However they are worded, all statements below give machine-learned estimates of the named method's results, not calculations or measurements. Some random noise has been added.

With the ML-estimated r²SCAN functional, the impurity-modified work of separation for Cu (001) on Ti-terminated TiB$_{2}$ (0001) with nitrogen at a dose of 1.3e15 cm^-2 where the two meet (remark: not checked against measurements) works out to about 2.58 J/m².
In this work, the relaxed work of adhesion for the CuZn (110)/Mg-terminated KMgF$_{3}$ (001) boundary decorated with carbon at a dose of 2.1e14 cm^-2 (remark: this method failed a lab check: a work of adhesion's change between two substrates) at the ML-estimated r2SCAN+rVV10 level is about 0.5 J/m².
System: a film of Mg (0001) on LiF (110) with 3.8 atoms/nm² of nitrogen at the interface (remark: not checked against measurements); functional: ML-estimated r²SCAN; interfacial work of separation (both surfaces relaxed, impurity retained by the one that binds it more strongly): 1.0 J/m².
The short answer is that the ML-estimated r²SCAN relaxed work of adhesion for W (110) deposited over 4.8 atoms of chlorine per square nanometre on La$_{2}$SiO$_{5}$ ($\bar{1}$01) (remark: not checked against measurements) is 0.02 J/m².
The ML-estimated r2SCAN+rVV10 functional places the relaxed work of separation for an interface holding carbon at 1.25 monolayer coverage between Ba (110) and N-terminated Ti$_{3}$AlN (001) (remark: this method has passed no lab check, and failed one on pairs that react) at 2.1 J/m².
The ML-estimated r2SCAN+rVV10 data give the work of adhesion (energy per area to part the interface into relaxed surfaces, leaving the impurity where the energy is lower) for Sc (0001) on B-terminated ZrB$_{2}$ (0001) with an amount of nitrogen equivalent to 0.43 ML where the two meet (remark: this method has passed no lab check, and failed one on pairs that react) as 5.61 J/m².
